| compound | method | interface energy [J/m²] |
|---|---|---|
| TaPd3 on GaN(000-1) | ML-DFT-r2SCAN | 1.52 |
| Sm/ZnO(0001) interface | ML-DFT-r2SCAN | -7.10 |
| La2Sb on 4H-SiC(0001) | ML-DFT-r2SCAN | 1.50 |
| FeB4/GaN(000-1) interface | ML-DFT-r2SCAN | 1.89 |
| VN/CdTe(110) interface | ML-DFT-r2SCAN | 0.87 |
| Sc2Pt/InP(001) interface | ML-DFT-r2SCAN | -0.73 |
| Au3Cu/β-Ga2O3(100) interface | ML-DFT-r2SCAN | 1.43 |
| TaNi2 on CdSe(10-10) | ML-DFT-r2SCAN | 1.05 |
| NbRh3/BeTe(001) interface | ML-DFT-r2SCAN | 0.97 |
| Y5Ge3/SiGe(110) interface | ML-DFT-r2SCAN | 0.19 |
| YNi/6H-SiC(000-1) interface | ML-DFT-r2SCAN | 1.02 |
| FeGe/CdSe(0001) interface | ML-DFT-r2SCAN | 1.27 |
| Ta2Si/ZnTe(110) interface | ML-DFT-r2SCAN | 1.58 |
| Ir2P/AlGaN2(0001) interface | ML-DFT-r2SCAN | 1.44 |
| Nb3Ga/Si(111) interface, with interfacial Mo | ML-DFT-r2SCAN | 0.16 |
| Lu5Si3/Si(001) interface, with interfacial Pd | ML-DFT-r2SCAN | 0.53 |
| PdGe/CdTe(110) interface | ML-DFT-r2SCAN | 0.78 |
| PtIn2/AlGaAs2(001) interface | ML-DFT-r2SCAN | 0.97 |
| Zr2Ag/AlN(000-1) interface | ML-DFT-r2SCAN | 1.55 |
| PdSn3 on SiGe(001) | ML-DFT-r2SCAN | 0.64 |
| ScGe on AlP(001) | ML-DFT-r2SCAN | 0.00 |
| Pd5B2 on CdS(0001) | ML-DFT-r2SCAN | 0.81 |
| ZrBi/ZnS(001) interface | ML-DFT-r2SCAN | -0.06 |
| ZrC/ZnTe(110) interface | ML-DFT-r2SCAN | 0.57 |